Approximate values: calculated results with some random noise added.

Density functional theory with approximate r2SCAN+rVV10 with HSE06 band edges puts the barrier height for holes going from the film to the substrate for monoclinic InGa₃N₄ (010) [wurtzite (11-20)] on monoclinic AlGa₃N₄ (010) [wurtzite (11-20)] at 0.38 eV.
For a system consisting of cubic CaS (100) on tetragonal AgAlS₂ (101), the approximate r2SCAN+rVV10 with HSE06 band edges barrier height for holes going from the film to the substrate is about 0.17 eV.
Turning to tetragonal AgInS₂ (110) on NaCl-type KH (110), the approximate r2SCAN+rVV10 with HSE06 band edges barrier height for holes going from the film to the substrate amounts to 1.84 eV.
Method: approximate r2SCAN+rVV10 with HSE06 band edges; property: barrier height for holes going from the film to the substrate; structure: cubic GaN (100) on defect chalcopyrite ZnIn₂Te₄ (100); value: about -0.9 eV.
For a system consisting of Fm-3m LaN(100) on F-43m TiNiSn(100), the approximate r2SCAN+rVV10 with HSE06 band edges barrier height for holes going from the film to the substrate is -0.66 eV.
We report the approximate r2SCAN+rVV10 with HSE06 band edges barrier height for holes going from the film to the substrate for cubic PbS (100) on trigonal Ag₂BaS₂ (101̄1) as 0.6 eV.
Our approximate r2SCAN+rVV10 with HSE06 band edges estimate of the barrier height for holes going from the film to the substrate for tetragonal Pb₂ZrTiO₆ (100) [perovskite (110)] on rhombohedral BaTiO₃ (112̄0) is about 0.4 eV.
Estimated barrier height for holes going from the film to the substrate for cubic SiGe (110) on cubic InSb (110) (approximate r2SCAN+rVV10 with HSE06 band edges): about 0.4 eV.
Next is orthorhombic ScAlN₂ (010) [wurtzite (10-10)] on InSe (0001) [P6₃/mmc], where approximate r2SCAN+rVV10 with HSE06 band edges puts the barrier height for holes going from the film to the substrate at 0.4 eV.
The table lists the approximate r2SCAN+rVV10 with HSE06 band edges barrier height for holes going from the film to the substrate for orthorhombic PbBr₂ (100) on trirutile-type MgTa₂O₆ (100) as about 1.56 eV.
In the case of rhombohedral NaLuS₂ (0001) on hexagonal MoSe₂ (0001), the barrier height for holes going from the film to the substrate from approximate r2SCAN+rVV10 with HSE06 band edges is 0.5 eV.
The barrier height for holes going from the film to the substrate obtained with approximate r2SCAN+rVV10 with HSE06 band edges for R3m BaTiO3(11-20) on R-3m Cs2O(0001) is -3.44 eV.
Going by approximate r2SCAN+rVV10 with HSE06 band edges, the barrier height for holes going from the film to the substrate for rhombohedral RbYS₂ (101̄1) on trigonal Sm₂O₂S (011̄1) (remark: 4f levels left out) should be 0.0 eV.
Density functional theory with approximate r2SCAN+rVV10 with HSE06 band edges puts the barrier height for holes going from the film to the substrate for tetragonal Sr₃SiO₅ (101) on tetragonal SnO₂ (110) at 1.1 eV.
With approximate r2SCAN+rVV10 with HSE06 band edges, the barrier height for holes going from the film to the substrate for orthorhombic SnWO₄ (010) on chalcopyrite AgAlTe₂ (101) is 0.03 eV.
